Estimated by a model fitted to DFT

| Crystal | Method | Remark | Ideal work of separation (W_sep) [J m-2] |
|---|---|---|---|
| P63/mmc NiSb(10-10) on Fm-3m HfO2(111) | estimated r2SCAN+rVV10 | this method failed a lab check: work of separation | 0.37 |
| Pm-3m LaCd(110) on P6/mmm SrPd5(0001) | estimated r2SCAN+rVV10 | - | 3.73 |
| P-6m2 WN(10-10) on Fm-3m SnTe(100) | estimated r2SCAN+rVV10 | this method failed a lab check: work of separation | 0.49 |
| P63/mmc Tc(10-10) on Pnma Cr3C2(001) | estimated r2SCAN+rVV10 | - | 5.37 |
| orthorhombic Ru2Si(010)/rosiaite-type PbSb2O6(10-11) | estimated r2SCAN+rVV10 | this method failed a lab check: work of separation | 1.84 |
| hexagonal MoP(10-11)/delafossite PtCoO2(0001) | estimated r2SCAN+rVV10 | - | 5.48 |
| cubic Fe(100)/cubic Cu3Au(100) | estimated r2SCAN+rVV10 | - | 3.41 |
| hexagonal Cr2AlC(10-10)/orthorhombic SrN6(011) | estimated r2SCAN+rVV10 | this method failed a lab check: work of separation | 0.55 |